Values estimated by a neural network for possibly hypothetical materials (not first-principles results).

According to ML-r2SCAN meta-GGA, triclinic Li5Ca2NbPt2O10 in P-1, triclinic has a mean sound speed of 3.31 km/s.
According to ML-r2SCAN meta-GGA, orthorhombic SrBe2(InS3)2 in Fddd, orthorhombic has a Debye temperature of 305 K.
According to ML-r2SCAN meta-GGA, V_Mn (q = 0) in orthorhombic Mn6Co2Ni3Pd9 in Cmcm, orthorhombic (Mn-rich) has a unrelaxed formation energy of 2.17 eV.
According to ML-r2SCAN meta-GGA, stranskiite (CuZn2(AsO4)2) has a Young's modulus of 100 GPa.
At the ML-r2SCAN meta-GGA level, orthorhombic Y2Al in Pnma, orthorhombic shows a unscreened plasma energy of free electrons of 2.28 eV.
According to ML-r2SCAN meta-GGA, rhombohedral NaZn3SbO6 in R-3c, rhombohedral has a vibrational free energy (100 K) of 59.4 meV/atom.
According to ML-r2SCAN meta-GGA, LiTh4Co3B4C4 in P4/nmm has a universal anisotropy index of 0.46.
According to ML-r2SCAN+U, trigonal ScCoNi3H4SeO11 in P312, trigonal has a minimum lattice thermal conductivity of 1.73 W/(m K).